Values estimated by a neural network for real and hypothetical materials (not calculations):

| Formula | Space group | System | Functional | Remark | Transition level above valence band (0/-1) [eV] |
|---|---|---|---|---|---|
| LiTaO2 | P63/mmc | Mg on O's site | ML-r²SCAN with HSE06 band edges | further charges may be stable | 1.15 |
| B1 Ba3 O3 P1 | P63/mmc, hexagonal | beryllium substituting for boron | ML-HSE | further charges may be stable | 0.04 |
| C9H7SeY2 | P21, monoclinic | hydrogen vacancy | ML-r²SCAN+rVV10 with HSE06 band edges | further charges may be stable | 2.32 |
| LuBiO4 | P4/nbm | Lu on Bi's site | ML-r²SCAN with HSE06 band edges | further charges may be stable | 0.92 |
| B2 Ba1 Hf1 O6 | R-3c, rhombohedral | hafnium antisite on the barium site | ML-HSE | further charges may be stable | 5.26 |
| Ba2 F2 O9 Ti4 | C2/m, monoclinic | vanadium substituting for titanium | ML-r²SCAN with HSE06 band edges | further charges may be stable | 3.20 |
| Na1 Si3 | Im-3, cubic | indium substituting for silicon | ML-r²SCAN with HSE06 band edges | further charges may be stable | 0.18 |
| Na1 S2 Sb1 | C2/c, monoclinic | carbon substituting for antimony | ML-r²SCAN with HSE06 band edges | further charges may be stable | 0.23 |
| Ca2 Ge1 N4 Si1 | I-4, tetragonal | cobalt substituting for germanium | ML-HSE | further charges may be stable | 1.37 |
| Ag1 Cd1 Ga1 S3 | Cm, monoclinic | silver antisite on the gallium site | ML-r²SCAN with HSE06 band edges | further charges may be stable | 0.48 |
| SrAuTeO6 | C2 | N on Te's site | ML-HSE | further charges may be stable | 1.42 |
| Ge1 O2 | Pbcn, orthorhombic | bromine substituting for oxygen | ML-r²SCAN with HSE06 band edges | further charges may be stable | 4.09 |